Machine-learning estimates, not calculations

formula & theory & remark & result \\
\hline
body-centered cubic Nb (110) deposited on tetragonal ZrH2 (112) & estimated r²SCAN+rVV10 & - & ideal work of separation (W_sep) 2.73 J/m2 \\
hexagonal close-packed Os (0001) deposited on trigonal Mg3Sb2 (0001) & estimated r²SCAN+rVV10 & this method failed a lab check: work of separation & ideal work of separation (W_sep) 1.8 J/m2 \\
tetragonal BaNb7O9 (001) deposited on tetragonal CsN3 (100) & estimated r²SCAN+rVV10 & this method failed a lab check: work of separation & ideal work of separation (W_sep) 0.95 J/m2 \\
tetragonal Ti5Si4 (001) deposited on cubic NbN (100) & estimated r²SCAN+rVV10 & - & ideal work of separation (W_sep) 2.27 J/m2 \\
tetragonal TiAl (101) deposited on cubic Pd3Sn (111) & estimated r²SCAN+rVV10 & - & ideal work of separation (W_sep) 3.85 J/m2 \\
tetragonal Y2BiO2 (101) deposited on orthorhombic WTe2 (001) & estimated r²SCAN+rVV10 & - & ideal work of separation (W_sep) 0.65 J/m2 \\
fcc Cu (111) deposited on rhombohedral CaUO4 (01-12) & estimated r²SCAN+rVV10 & this method failed a lab check: work of separation & ideal work of separation (W_sep) 1.15 J/m2 \\
hexagonal MgB2 (10-10) deposited on cubic BaZrO3 (110) & estimated r²SCAN+rVV10 & this method failed a lab check: work of separation & ideal work of separation (W_sep) 1.84 J/m2 \\
rhombohedral InF3 (10-11) deposited on K2NiF4-type Ba2ZrS4 (001) & estimated r²SCAN+rVV10 & - & ideal work of separation (W_sep) 1.33 J/m2 \\
cubic KMgF3 (100) deposited on cubic CaF2 (110) & estimated r²SCAN+rVV10 & - & ideal work of separation (W_sep) 0.84 J/m2 \\
cubic Cu3Au (100) deposited on cubic BN (110) & estimated r²SCAN+rVV10 & this method failed a lab check: work of separation & ideal work of separation (W_sep) 1.51 J/m2 \\
I41/a BaAu2O4(101) on C2/m MgV2O6(001) & estimated r²SCAN+rVV10 & - & ideal work of separation (W_sep) 1.29 J/m2 \\
rhombohedral Y2C (10-14) deposited on orthorhombic BaNb2O6 (010) & estimated r²SCAN+rVV10 & this method failed a lab check: work of separation & ideal work of separation (W_sep) 1.64 J/m2 \\
P-AuBr (001) deposited on cubic Ag2O (100) & estimated r²SCAN+rVV10 & - & ideal work of separation (W_sep) 0.62 J/m2 \\
cubic Ba3SnO (110) deposited on cubic AlP (110) & estimated r²SCAN+rVV10 & this method failed a lab check: work of separation & ideal work of separation (W_sep) 0.92 J/m2 \\
zircon GdVO4 (100) deposited on wurtzite-stannite Cu2HgSiSe4 (110) & estimated r²SCAN+rVV10 & - & ideal work of separation (W_sep) 0.34 J/m2 \\
B2 TlCl (100) deposited on cubic CeO2 (110) & estimated r²SCAN+rVV10 & - & ideal work of separation (W_sep) 0.53 J/m2 \\
β-MoTe2 (001) deposited on AlB2-type YbSi2 (11-20) & estimated r²SCAN+rVV10 & - & ideal work of separation (W_sep) 0.67 J/m2 \\
orthorhombic V2C (110) deposited on cubic Ca (111) & estimated r²SCAN+rVV10 & - & ideal work of separation (W_sep) 2.37 J/m2 \\
tetragonal Cr5B3 (001) deposited on orthorhombic BaCO3 (101) & estimated r²SCAN+rVV10 & this method failed a lab check: work of separation & ideal work of separation (W_sep) 1.13 J/m2 \\
tetragonal ZrH2 (112) deposited on trigonal Sc2C (01-11) & estimated r²SCAN+rVV10 & - & ideal work of separation (W_sep) 2.44 J/m2 \\
Ibam V6Si5(010) on R-3m B(01-12) & estimated r²SCAN+rVV10 & this method failed a lab check: work of separation & ideal work of separation (W_sep) 3.53 J/m2 \\
rhombohedral MgPdF6 (01-12) deposited on trirutile MgSb2O6 (101) & estimated r²SCAN+rVV10 & - & ideal work of separation (W_sep) 0.75 J/m2 \\
orthorhombic HfTe5 (010) deposited on AlB2-type YbSi2 (11-20) & estimated r²SCAN+rVV10 & - & ideal work of separation (W_sep) 0.55 J/m2 \\
Fm-3m PbTe(110) on Pmmm KAuO2(011) & estimated r²SCAN+rVV10 & - & ideal work of separation (W_sep) 0.57 J/m2 \\
cubic Ir (100) deposited on tetragonal SrGa4 (112) & estimated r²SCAN+rVV10 & - & ideal work of separation (W_sep) 4.06 J/m2 \\
tetragonal Ti3Ge (110) deposited on cubic YbHg (110) & estimated r²SCAN+rVV10 & - & ideal work of separation (W_sep) 2.16 J/m2 \\
I4/mcm Co2B(101) on C2/m Ni3Sn4(100) & estimated r²SCAN+rVV10 & - & ideal work of separation (W_sep) 3.57 J/m2 \\
Pmmn Ag3Sn(001) on R-3m CuGaO2(01-12) & estimated r²SCAN+rVV10 & this method failed a lab check: work of separation & ideal work of separation (W_sep) 0.81 J/m2 \\
Fd-3m YIr2(110) on R-3 BiI3(01-12) & estimated r²SCAN+rVV10 & this method failed a lab check: work of separation & ideal work of separation (W_sep) 1.94 J/m2 \\
Al3Sc (111)/CaZrO3 (001) & estimated r²SCAN+rVV10 & this method failed a lab check: a work of adhesion's change between two substrates & separation work 1.29 J/m2 \\
Li (110)/HfGeO4 (001) & estimated r²SCAN+rVV10 & this method failed a lab check: a work of adhesion's change between two substrates & separation work 2.56 J/m2 \\